These notes report only estimates from a machine-learned model of what the named methods would give, not calculations or measurements. Some random noise has been added.

We consider a film of Cu(001) on aluminium diboride-structured ScB2(10-11) with Si at 0.38 monolayer coverage at the interface (remark: not checked against measurements), for which the ML-predicted r²SCAN relaxed separation energy per unit area is 2.6 J m⁻².
Property: binding energy E_b (neutral defects, isolated defects minus complex); system: interstitial C complexed with interstitial B (Cᵢ–Bᵢ) in monoclinic ZrO₂; ML-predicted HSE value: about 3.1 eV.
With exchange and correlation described by ML-predicted r²SCAN, the separation energy per unit area (after relaxation, impurity kept on the side that minimizes the energy) for rhombohedral trifluoride-structured AlF3(01-12) covered first with O at a dose of 5.0e14 cm^-2 and then with Au(001) (remark: not checked against measurements) is 0.7 J m⁻².
If ML-predicted HSE is used for Ni occupying one W site as a nearest neighbour of an added O atom on top of the layer in WS2 monolayer, the resulting complex binding energy (sum of the two neutral formation energies minus that of the neutral pair) is 1.1 eV.
Method: ML-predicted r²SCAN; property: work of separation (relaxed, with the impurity staying on whichever surface gives the lower energy); structure: the Al(001)/ZrO2(100) (polar orthorhombic hafnia type) interface with Cl impurities at 1.3e15 cm⁻² (remark: not checked against measurements); value: 0.7 J m⁻².
When Ga occupying one Si site at the interface of Si(111) with an overlayer of TiOs (remark: an idealized interface) is treated with ML-predicted r²SCAN, the solute segregation energy (energy with the dopant at its preferred interface site less that with it in the semiconductor) is about -1.50 eV.
Density functional theory with ML-predicted r²SCAN puts the interface segregation energy (referenced to the dopant inside the semiconductor, negative if the best interface site attracts it) for one Te atom in place of a host Si atom at the plane of contact between VRh and Si(100) (remark: an idealized interface) at about -1.42 eV.
For a layer of Na(110) on a substrate of TiSi2(001) (C54 type) with 7.1e14 O atoms per square centimetre sandwiched between them (remark: not checked against measurements), the interfacial work of separation (both surfaces relaxed, impurity retained by the one that binds it more strongly) at the ML-predicted r²SCAN level of theory is 1.4 J m⁻².
Evaluating the work of adhesion (energy per area to part the interface into relaxed surfaces, leaving the impurity where the energy is lower) for rhombohedral trifluoride-structured AlF3(10-10) coated with Rh(001), with an amount of H equivalent to 1/2 ML at the boundary (remark: not checked against measurements) with ML-predicted r²SCAN gives 0.07 J m⁻².
The ML-predicted HSE data give the neutral-state binding energy for Sb on the S sublattice immediately neighbouring a single Br atom replacing S in WS2 monolayer as 1.59 eV.
Q: What is the ML-predicted HSE interstitial trapping energy (energy before capture minus energy after, neutral charge states throughout) for a complex of one vacancy and two Al on adjoining lattice sites in Si after capturing an extra Fe atom between lattice sites? A: about 2.81 eV.
For a defect pair of a F interstitial and a Ti substitutional on Ca (F_i–Ti_Ca) in calcium difluoride (#225), the association energy (positive = bound) for neutral pair from neutral constituents expected from ML-predicted HSE is about 7.7 eV.
